Properties predicted by machine learning for known or invented materials:

At the ML-r2SCAN level, the (10-17) surface of NaFeO2 in R3 (from the bulk band edges) shows an ionization potential of 5.2 eV. According to ML-r²SCAN+rVV10, monolayer MoSi2N4 on Ru(11-20) has a rigid work of separation of 0.9 J m-2.